Estimates for ideal, clean interfaces

Cd(0001) on InTaO4(−111) (wolframite structure)
functional: ML-r²SCAN+rVV10
remark: this method failed a lab check: a work of adhesion's change between two substrates
work of separation (WoS): 0.59 J/m²

tetragonal InGaP2(001) [zincblende (100)] grown on orthorhombic AlInN2(100) [wurtzite (11-20)]
functional: ML-r²SCAN+rVV10
work of interfacial separation: 1.96 J/m²

α-W(110) grown on cubic cesium fluoride (100)
functional: ML-r²SCAN+rVV10
remark: this method failed a lab check: work of separation
work of interfacial separation: 0.32 J/m²

nickel monoaluminide (110) on Pt-terminated PtCoO2(0001) (delafossite type)
functional: ML-r²SCAN+rVV10
remark: this method has passed no lab check, and failed one on pairs that react
work of separation (WoS): 5.41 J/m²

cubic ScPt3(110) grown on tetragonal copper gallium diselenide (110)
functional: ML-r²SCAN+rVV10
remark: this method failed a lab check: work of separation
work of interfacial separation: 2.24 J/m²

tetragonal BaNb7O9(001) grown on tetragonal Ti4O5(001)
functional: ML-r²SCAN+rVV10
work of interfacial separation: 1.39 J/m²

trigonal discandium carbide (01-11) grown on tetragonal zirconium silicon selenide (001)
functional: ML-r²SCAN+rVV10
work of interfacial separation: 1.23 J/m²

ζ-Fe2N-type ditungsten carbide (111) grown on trigonal samarium oxysulfide (01-11)
functional: ML-r²SCAN+rVV10
remark: this method failed a lab check: work of separation
work of interfacial separation: 1.96 J/m²